Approximate values: calculated results with some random noise added.

Q: What is the approximate DFT-HSE06 (0/4-) thermodynamic transition level below the conduction band edge for C on the B site next to C on the B site in c-BN (remark: some electrons of C_B–C_B(-4) may be the host's own; C_B–C_B(-4) may not be converged)? A: 0.01 eV.
Modelling Ga for Si in plane 2 (site 3, with 4 Si as neighbours) at a contact of amorphous Ti0.33Si0.67 on Si, sample 1 with approximate r2SCAN (VASP, unrelaxed), one finds that the segregation energy relative to the bulk is about -0.87 eV.
If approximate DFT-r2SCAN is used for Co hopping between interstitial positions in In₂O₃ (Ia3̄, cubic, bixbyite, triply positive) (remark: At the highest saddle the closed shell isn't the lowest electronic state; If the spin changes on the way, to 2 unpaired electrons, the barrier in r2SCAN in the smaller cell could be as low as 1.27 eV; If the spin changes on the way, to 4 unpaired electrons, the barrier in r2SCAN could be as low as 1.04 eV; If the spin changes on the way, to 4 unpaired electrons, the barrier in HSE06 could be as low as 0.83 eV), the resulting 3D migration energy barrier Em is 1.69 eV.
For the C self-interstitial next to H in an interstitial position in cubic diamond (C), the approximate DFT-HSE06 complex binding energy for neutral defects (energy released on pairing) is about 3.91 eV.
If approximate DFT-HSE06 is used for Sn hopping between interstitial positions in C (Fd3̄m, cubic, diamond-cubic, net charge 0, unpaired electrons: 2) (remark: If the spin changes on the way, to 0 unpaired electrons, the barrier in r2SCAN could be as low as 5.76 eV; If the spin changes on the way, to 0 unpaired electrons, the barrier in HSE06 could be as low as 5.79 eV; In r2SCAN, in the smaller cell, this record's own spin lies at only 5.92 eV at the highest saddle of the path with 0 unpaired electrons), the resulting 3D migration energy barrier Em is about 7.12 eV.
The table lists the approximate DFT-r2SCAN ΔG_seg (bulk → GB) for the Al host with Ru solute at T = 750 K as about -0.44 eV.
Next is the junction between AlP and AlAs, (001) orientation, at the in-plane lattice constant of AlP₀.₇₅Sb₀.₂₅, where approximate HSE06 with spin–orbit coupling puts the conduction-band offset (second layer minus the first layer) at 0.44 eV.
The value we adopt for the approximate DFT-r2SCAN 3D migration energy barrier Em of Cr migration by the vacancy mechanism in ZrN (Fm-3m, rock-salt, on Zr's site, paired with a vacancy of Zr) (remark: The lowest form has the vacancy as far from the guest as the definition allows, so they may repel, and be kept together only by the definition) is about 3.26 eV.
The approximate DFT-HSE06 prediction for the metastable (+/0) thermodynamic transition level below the conduction band edge of Ga on the Al site next to an O vacancy defect in α-Al₂O₃ is about 4.8 eV.
Based on approximate DFT-r2SCAN, the (+/0) thermodynamic transition level above the valence band edge for a C antisite on the Si site next to a Si antisite on the C site in 4H-SiC (P6₃mc, hexagonal) is estimated at about -0.12 eV.
The approximate DFT-r2SCAN data give the E(Ga site, bulk Al₀.₂₅Ga₀.₇₅As) − E(main interface site) for Ge in place of Al or Ga at the interface of Al0.25Ga0.75As on GaAs(001) (1.56×10¹⁴ per cm²) as about 0.04 eV.
System: the Mo₃Si–Si(111) interface, with B segregation (remark: this method failed its lab check); functional: approximate r2SCAN with HSE06 band edges; n-type barrier height: about 0.1 eV.
This section concerns O as an interstitial at the interface of Ge on Si(001) (0.84×10¹⁴ per cm²) (remark: a nearly equal site gives another shift), whose segregation energy relative to bulk silicon in approximate DFT-r2SCAN is about 0.01 eV.
If approximate DFT-r2SCAN is used for Sb in place of As or P at the interface of In0.5Ga0.5As on InP(001) (1.43×10¹⁴ per cm²), the resulting relative energy (P site in the 2nd atomic layer of InP vs. main interface site) is 0.05 eV.
Density functional theory with approximate HSE06 with spin–orbit coupling puts the conduction-band offset (second layer minus the first layer) for the junction between Al₀.₄₃₇₅Ga₀.₅₆₂₅As and AlAs₀.₈₇₅Sb₀.₁₂₅, (001) orientation, at the in-plane lattice constant of AlAs₀.₈₇₅Sb₀.₁₂₅ at -0.25 eV.
If approximate r2SCAN+rVV10 is used for Fm-3m Ag(100) on P-43n Ag3PO4(110) (remark: this method failed a lab check: work of separation), the resulting ideal work of separation is 1.3 J/m².
Using approximate r2SCAN+rVV10 with HSE06 band edges, we find that the conduction-band offset (film minus the substrate) for the HfZrO₄(101) [P1̄] [baddeleyite (-101)]/SrF₂(110) [Fm3̄m] heterojunction is -0.6 eV.
